Q: What does ML-r²SCAN give for Ba4Ti5Si4O22 (I4/mcm, No. 140) (at 300 K)?
A: The isotopically pure lattice thermal conductivity is 3.20 W/m·K.

Q: What does ML-r²SCAN give for Na4Nb7BO23 (Pna21, No. 33) (temperature: 300)?
A: The Tr(κL)/3 of the isotopically pure material at room temperature (BTE, r2SCAN functional) is 1.51 W/m·K.

Task: estimate the ML-r²SCAN result for SrSc2Si3O10 (P21/m) (at 300 K).
Answer: isotopically pure lattice thermal conductivity 5.0 W/m·K

Q: What does ML-r²SCAN+rVV10 give for K4CdAs2 (R-3m, No. 166) (at 300 K)?
A: The isotopically pure lattice thermal conductivity is 1.28 W/m·K.

Q: What does ML-r²SCAN+rVV10 give for CuAgS6IBr (Pmna, No. 53) (at 300 K)?
A: The isotopically pure lattice thermal conductivity is 0.57 W/m·K.

Task: estimate the ML-r²SCAN result for TiSbO4 (P21/c, No. 14) (at 300 K).
Answer: isotopically pure lattice thermal conductivity 8.9 W/m·K

Q: What does ML-r²SCAN give for Sr4Bi2Se (Pbam)?
A: The Tr(κL)/3 of the isotopically pure material at room temperature (BTE, r2SCAN functional) is 0.76 W/m·K.

Task: estimate the ML-r²SCAN+rVV10 result for AgBe2GaSe4 (I-42m, No. 121).
Answer: Tr(κL)/3 of the isotopically pure material at room temperature (BTE, r2SCAN functional) 6.1 W/m·K

Q: What does ML-r²SCAN+rVV10 give for Cd2Ga2AgPSe4 (P21, No. 4)?
A: The Tr(κL)/3 of the isotopically pure material at room temperature (BTE, r2SCAN functional) is 1.31 W/m·K.

Task: estimate the ML-r²SCAN result for ZnFe2O4 (P-3).
Answer: Tr(κL)/3 of the isotopically pure material at room temperature (BTE, r2SCAN functional) 8.6 W/m·K

Task: estimate the ML-r²SCAN+rVV10 result for Sc3Bi3Sb2Te12 (Pmn21, No. 31).
Answer: Tr(κL)/3 of the isotopically pure material at room temperature (BTE, r2SCAN functional) 0.97 W/m·K

Task: estimate the ML-r²SCAN+rVV10 result for LuIn7Al24P32 (P-43m, No. 215) (at 300 K).
Answer: isotopically pure lattice thermal conductivity 22.4 W/m·K